Surrogate-model predictions

Q: What does surrogate r²SCAN+rVV10 give for CoSn₂(110) [I4/mcm] on a ThIr₅(0001) [P6/mmm] substrate?
A: The work of separation is 4.26 J/m².

Task: estimate the surrogate r²SCAN+rVV10 result for ZrSiS(001) [P4/nmm] on a LaRu₂(110) [Fd3̄m] substrate.
Answer: work of separation 1.99 J/m²

Q: What does surrogate r²SCAN+rVV10 give for TiAl(101)/diamond-type C(001) (remark: this method failed its lab check)?
A: The work of separation is 3.94 J/m².

Q: What does surrogate r²SCAN+rVV10 give for Al(001)/NbN(110) (remark: this method has passed no lab check, and failed one on pairs that react)?
A: The work of separation is 2.93 J/m².